Surrogate-model predictions

| Formula | Symmetry | Case | Method | Result |
|---|---|---|---|---|
| 4H-SiC | P63mc | Mg on Si's site next to interstitial vanadium (V, which isn't a vacancy) | ML-DFT-HSE06 | E<sub>bind</sub> ((Mg<sub>Si</sub>–vanadium<sub>i</sub>)[2+] from Mg<sub>Si</sub>[0] + vanadium<sub>i</sub>[2+], energy released on pairing) 2.47 eV |
| α-GaN | - | F atom at an interstitial site beside a Hf atom occupying a Ga site | ML-HSE06 | complex binding energy, Hf_Ga(+1) + F_i(+1) → Hf_Ga–F_i(+2) 0.01 eV |
| β-Si3N4 | P63/m | Sb replacing a Si atom beside S at a N site | ML-predicted HSE06 | charge-conserving binding energy for S_N(+1) + Sb_Si(-1) → S_N–Sb_Si(0) 1.68 eV |
| HfZrO4 | Pc | single H interstitial with B on the Zr sublattice as its nearest neighbour, an ordered alloy | ML-predicted HSE06 | fixed-charge binding energy (q = 0) 1.28 eV |
| monoclinic hafnia | P21/c | substitutional S impurity at the O site paired with vanadium in an interstitial position | ML-estimated DFT-HSE06 | complex binding energy for S_O^-1 + vanadium_i^-2 → (S_O-vanadium_i)^-3 (energy cost of separating the pair) 0.59 eV |
| monoclinic ZrO2 | - | substitutional phosphorus on the oxygen sublattice next to substitutional silicon on the zirconium sublattice | surrogate HSE06 | binding energy (Fermi level at mid-gap) 2.4 eV |
| quartz (silicon dioxide) | P3221, no. 154 | Na interstitial complexed with a vanadium interstitial | surrogate hybrid DFT (HSE06) | association energy for Na_i^• + vanadium_i^• -> (Na_i-vanadium_i)^•• (> 0 is attractive) -0.92 eV |
| monoclinic Ga2O3 | - | first-neighbour pair formed by one Fe atom in place of a host Ga atom and Al on the Ga sublattice | estimated HSE06 | charge-conserving binding energy for Al_Ga(0) + Fe_Ga(-1) → Al_Ga–Fe_Ga(-1) 0.01 eV |
| α-Al2O3 | R-3c | Sc on Al's site next to Ti on Al's site | ML-HSE06 | binding energy (positive if they attract) (Sc_Al(0) + Ti_Al(-1) → Sc_Al–Ti_Al(-1)) 0.36 eV |
| InGaZnO4 | P2/m | Sn in place of one In atom paired with interstitial H, an ordered alloy | estimated HSE06 | neutral complex dissociation energy -0.39 eV |
| wurtzite AlN | - | nearest-neighbor pair of sulfur replacing a nitrogen atom and a La_Al substitution | ML-predicted HSE06 | binding energy (positive if they attract) (between neutral defects) 0.23 eV |